ML estimates for materials that may not exist (not calculations):

At the ML-r2SCAN level, a (01-1)-oriented surface of C5H15B10IO2 [P-1] shows an ionisation energy of 6.3 eV. At the ML-r2SCAN level, a (011)-oriented surface of La4Co3O9 [Pnma] shows an ionisation energy of 3.7 eV. According to ML-r2SCAN, the (100) surface of HoOF [Pnma] (remark: 4f levels left out) has an ionisation energy of 6.4 eV. At the ML-r2SCAN+U level, the (0001) surface of Hf4Cr6Fe6S2O27 [P-3c1] shows an ionisation energy of 5.9 eV. At the ML-r2SCAN+rVV10 level, a (31-1)-oriented surface of K4Be3O5 [C2/c] shows an ionisation energy of 3.0 eV. At the ML-r2SCAN+U+rVV10 level, a (001)-oriented surface of LiSmCuWO6 [P21] (remark: 4f levels left out) shows an ionisation energy of 6.3 eV. At the ML-r2SCAN level, a (10-12)-oriented surface of SrAgSb [P63/mmc] shows an ionisation energy of 3.6 eV. According to ML-r2SCAN+U, a (10-10)-oriented surface of molybdenum trioxide (MoO3) [P63/m] has an ionisation energy of 8.6 eV. According to ML-r2SCAN+rVV10, a (012)-oriented surface of Rb4SnGeSe6 [P1] has an ionisation energy of 4.5 eV. At the ML-r2SCAN level, the (100) surface of K2NaCuHfO4 [P-1] shows an ionisation energy of 2.7 eV. According to ML-r2SCAN, the (010) surface of Mg3Zr2O7 [Fmm2] has an ionisation energy of 6.1 eV. According to ML-r2SCAN, a (001)-oriented surface of Lu2ZrO5 [C2/m] has an ionisation energy of 6.3 eV. According to ML-r2SCAN+rVV10, a (20-1)-oriented surface of InGaO3 [C2/m] has an ionisation energy of 7.4 eV. At the ML-r2SCAN level, a (011)-oriented surface of NbTa3B4O16 [C222] shows an ionisation energy of 7.5 eV. According to ML-r2SCAN, the (10-11) surface of CaTe6O12 [R-3] has an ionisation energy of 6.1 eV. According to ML-r2SCAN+rVV10, a (010)-oriented surface of BiUSe4 [C2/m] has an ionisation energy of 5.5 eV. According to ML-r2SCAN, a (201)-oriented surface of Ga2Al3Ge10P5 [Pmm2] has an ionisation energy of 5.1 eV. At the ML-r2SCAN level, a (010)-oriented surface of BaSiN2 [Cmce] shows an ionisation energy of 1.6 eV. According to ML-r2SCAN, the (112) surface of TlIBr4 [I4/mcm] has an ionisation energy of 6.7 eV. According to ML-r2SCAN, a (010)-oriented surface of Cu2SiSe3 [Cmc21] has an ionisation energy of 5.1 eV. According to ML-r2SCAN, a (100)-oriented surface of KAlSnS4 [I-4] has an ionisation energy of 6.5 eV. At the ML-r2SCAN level, a (10-1)-oriented surface of In2Al2S5 [P21] shows an ionisation energy of 6.0 eV. According to ML-r2SCAN, a (001)-oriented surface of RbMg6(BF4)F12 [P-1] has an ionisation energy of 8.0 eV. According to ML-r2SCAN, the (01-1) surface of K2GeSe3 [P-1] has an ionisation energy of 4.8 eV. At the ML-r2SCAN+rVV10 level, a (010)-oriented surface of Pb2HgO2IBr [Cm] shows an ionisation energy of 6.1 eV. According to ML-r2SCAN, the (110) surface of NiTeO3 [Pnma] has an ionisation energy of 5.9 eV. At the ML-r2SCAN+rVV10 level, a (010)-oriented surface of SnHgS2 [P21/c] shows an ionisation energy of 5.5 eV. According to ML-r2SCAN+rVV10, a (100)-oriented surface of Al2SiS [Pna21] has an ionisation energy of 5.2 eV. According to ML-r2SCAN+rVV10, the (001) surface of C23H16S [P-1] has an ionisation energy of 4.5 eV. At the ML-r2SCAN+rVV10 level, a (012)-oriented surface of GeTeSe [P21/c] shows an ionisation energy of 5.4 eV. At the ML-r2SCAN+rVV10 level, a (100)-oriented surface of holmium(III) sulfide (Ho2S3) [Pnma] (remark: 4f levels left out) shows an ionisation energy of 6.4 eV. According to ML-r2SCAN+U+rVV10, a (001)-oriented surface of AlCu3O6 [C2/m] has an ionisation energy of 7.6 eV.